Estimates from a network trained on simulations for real and hypothetical materials (not simulated directly).

ML-r²SCAN shifted to the HSE06 gap gives ZnYON (P4/nmm) a direct absorption at 589 nm of 0.0 per μm.
ML-r²SCAN+rVV10 shifted to the HSE06 gap gives Ba8SrCa3P8 (P2_1/c) a direct absorption at 589 nm of 3.2 per μm.